Estimates from a network trained on simulations for materials that may not exist (not calculations)

With ML-r2SCAN, we obtain for Ir2SbSnSr (P4/nmm, tetragonal) an opaque-surface solar absorptance α_sol of 43.2 %.
With ML-r2SCAN, we obtain for Al4Fe2Gd (I4/mmm, tetragonal) an opaque-surface solar absorptance α_sol of 46.6 %.
With ML-r2SCAN, we obtain for Hf4ZnAsH2 (P-6m2) an opaque-surface solar absorptance α_sol of 47.2 %.
With ML-r2SCAN+rVV10, we obtain for Cu3Nb2N3S (P21) an opaque-surface solar absorptance α_sol of 59.6 %.
With ML-r2SCAN, we obtain for SnZr3 (Pmmn, orthorhombic) an opaque-surface solar absorptance α_sol of 42.1 %.
Calculations on AuGeSe (Pca2_1, orthorhombic) with ML-r2SCAN yield an opaque-surface solar absorptance α_sol of 47.3 %.
Calculations on AsBiZr (Pnma, orthorhombic) with ML-r2SCAN yield an opaque-surface solar absorptance α_sol of 45.0 %.
With ML-r2SCAN, we obtain for YZr4Cu5 (P4/mmm) an opaque-surface solar absorptance α_sol of 41.8 %.
With ML-r2SCAN, we obtain for Ni5S2V (Immm, orthorhombic) an opaque-surface solar absorptance α_sol of 41.4 %.
With ML-r2SCAN, we obtain for Ga2HfMn (P4/mmm, tetragonal) an opaque-surface solar absorptance α_sol of 43.1 %.
With ML-r2SCAN, we obtain for Ca2CuSc4Zn (R-3m, rhombohedral) an opaque-surface solar absorptance α_sol of 43.3 %.
Calculations on CaNiAl4 (Pmma) with ML-r2SCAN yield an opaque-surface solar absorptance α_sol of 40.5 %.